Properties predicted by machine learning for known or invented materials (not calculations):

Within ML-r2SCAN+rVV10, CsRbCu2TiO4 (space group Ima2, no. 46) is found to have an effective mass of electrons of 1.22 m₀. Within ML-r2SCAN+U, LiVOF3 (space group P2_1, no. 4) is found to have an effective mass of electrons of 10.5 m₀.